# Estimates from a network trained on simulations for known or invented materials (not calculations)

## fluorite-type calcium fluoride (110)–thallium(0001) interface
ML-r²SCAN+rVV10 with HSE06 band edges results
electron injection barrier: 3.9 eV

## Zn$_{10}$Cu$_2$NiAg$_3$ in Immm, one zinc and one nickel atom with their lattice sites swapped, charge: 0
ML-r2SCAN results
energy required to interchange two atoms on nearby lattice sites: 0.1 eV